# ML estimates (not calculations)

Calculations on a potassium(110) coating on alumina(100) (β-gallia structure) with ML-r2SCAN+rVV10 with HSE06 band edges yield an electron barrier of 0.93 eV.

Calculations on CaLa2Fe8Pt in R-3m with ML-DFT-r2SCAN yield a plasma frequency of 2.52 eV.

With an ML model of a learned potential, we obtain for amorphous As39Al36Sc25 oxynitride with 6% N a density of 3.60 g/cm³.

Calculations on Pt on As's site in Ta4Co5As5 in I-4 with ML-DFT-HSE06 (remark: further charges may be stable) yield a transition level above valence band (0/-1) of 1.20 eV.

Calculations on the point defect Br$_\text{O}$ in monoclinic BeTa$_{3}$Sc$_{3}$SeO$_{16}$ in C2/c with ML-r2SCAN with HSE06 band edges (remark: further charges may be stable) yield a transition level above valence band (+1/0) of 3.01 eV.

With ML-DFT-r2SCAN, we obtain for trigonal Ga$_{2}$CuPt$_{3}$ in P$\bar{3}$m1 a plasma frequency of 6.70 eV.

Calculations on monolayer h-BN on Hf(0001) with ML-r2SCAN+rVV10 yield a unrelaxed work of separation of 1.55 J/m².

Calculations on a (001) slab of tetragonal Ga$_{2}$PrSi$_{2}$C in P4/mmm with ML-DFT-r2SCAN yield an adsorption energy of OH by r2SCAN of -1.12 eV.

With ML-DFT-r2SCAN, we obtain for Re2PdC in P63mc a shear modulus of 159 GPa.

Calculations on a stack with a mixed oxide of lutetium (50%) and calcium (50%) between amorphous SiO$_{2}$ and amorphous HfO$_{2}$ with ML-DFT-r2SCAN (remark: a learned potential made the glass; this method failed a lab check; the HfO2 is largely crystalline) yield a threshold shift of -0.595 V.

Calculations on trigonal ordered Si$_{0.4375}$Sn$_{0.5}$Ge$_{0.0625}$Pt$_{2}$ in P3m1 with ML-r2SCAN+rVV10 yield a bulk modulus of 195 GPa.

Calculations on tetragonal ordered La$_{7}$Al$_{4.5}$Ga$_{8.5}$Pd in P4$_{2}$/mmc with ML-DFT-r2SCAN yield a plasma frequency of 1.93 eV.

Calculations on a (100) slab of monoclinic Nb$_{8}$O$_{3}$F$_{3}$ in C2 with an ML model of the study of adsorption in HSE06 (starting from r2SCAN's structures) yield an adsorption energy of O by HSE06 of -1.33 eV.

With ML-r2SCAN with HSE06's shift, we obtain for melt-quenched amorphous Zr$_{20}$Ba$_{20}$O$_{60}$ (remark: a learned potential made the glass; this method failed a lab check) an estimated Tauc gap of 5.07 eV.

Calculations on monoclinic SnAsO$_{3}$F in P2$_{1}$/c with ML-r2SCAN and r2SCAN+rVV10 yield an electronic permittivity of 3.57.

With ML-r2SCAN+rVV10, we obtain for arsenic(01$\bar{1}$2)/ML phosphorene a unrelaxed work of separation of 0.39 J/m².

Calculations on a rhodium(111) coating on zirconium silicate (100) (zircon type) with ML-r2SCAN+rVV10 with HSE06 band edges yield an electron barrier of 2.47 eV.

With ML-r2SCAN+rVV10, we obtain for Ca3S2I2 in C2/m an energy of formation of -2.14 eV per atom.

With ML-HSE06 + SOC, we obtain for Si0.03125Ge0.96875/Zn0.4375Mg0.5625S0.1875Se0.8125 on Ge(001) (remark: this method failed a lab check) an electron barrier from the first layer into the second of 0.21 eV.

Calculations on cadmium(10$\bar{1}$0)/ML platinum diselenide with ML-r2SCAN+rVV10 yield a unrelaxed work of separation of 0.50 J/m².

With ML-r2SCAN+rVV10 with HSE06 band edges, we obtain for R-3 ZnPdF6(0001) on R-3 Y6WO12(10-11) a valence offset (film less substrate) of -2.12 eV.

Calculations on crystalline Ti$_{3}$Cu/amorphous hafnium oxide with ML-DFT-r2SCAN (remark: a learned potential made the glass) yield a unrelaxed work of separation of 4.14 J/m².

With ML-DFT-r2SCAN, we obtain for Cu2MnO4 in I41/amd (remark: without LO-TO splitting) a top optical phonon of 671 cm⁻¹.

Calculations on a film of ruthenium(0001) (P6$_{3}$/mmc) on Ba$_{2}$NF(10$\bar{1}$4) (R$\bar{3}$m) with ML-r2SCAN+rVV10 with HSE06 band edges (remark: this method failed a lab check) yield an electron barrier of 0.55 eV.

With ML-DFT-r2SCAN, we obtain for a stack with a mixed oxide of gadolinium (75%) and cerium (25%) between amorphous SiO$_{2}$ and amorphous HfO$_{2}$ (remark: a learned potential made the glass; this method failed a lab check; the HfO2 is largely crystalline) a threshold shift of -0.478 V.

With ML-RPBE, we obtain for a (10$\bar{1}$0) slab of hexagonal Cu$_{6}$Ge in P6$_{3}$/m an adsorption energy of H by RPBE of -0.14 eV.

With ML-r2SCAN+rVV10 with HSE06 band edges, we obtain for scandium(0001)/ML bismuth selenide (remark: this method failed a lab check) an electron barrier of -0.56 eV.

Calculations on P on S's site in GeSiS3 in P21/c with ML-DFT-HSE06 (remark: further charges may be stable) yield a transition level above valence band (0/-1) of 1.00 eV.

Calculations on Ba7YAl16O32 in P1 with ML-DFT-r2SCAN yield an energy of formation of -3.33 eV per atom.

Calculations on the neutral point defect V$_\text{S}$ in monoclinic Hg$_{6}$Sn$_{2}$GeS$_{12}$ in P2$_{1}$/m (S-rich) with ML-DFT-r2SCAN yield a defect formation energy of 0.88 eV.

Calculations on a (100) slab of orthorhombic BeFeO$_{2}$ in Pbca with ML-DFT-r2SCAN yield an ionization potential of 3.50 eV.

With ML-r2SCAN with HSE06 band edges, we obtain for the point defect Br$_\text{S}$ in monoclinic BiAg$_{2}$LaS$_{4}$ in P2/m (in the growth that favours it most) (remark: further charges may be stable) a formation energy with Fermi level in mid gap of 0.65 eV.